Surrogate-model predictions

Al on Zr's site next to a vacancy of Hf in HfZrO4 (space group Pc) (an ordered alloy) was studied in ML-predicted HSE06, where its E_bind for Al_Zr (q = -1) + V_Hf (q = -2) ⇌ (Al_Zr-V_Hf) (q = -3) (isolated defects minus complex) equals 0.49 eV.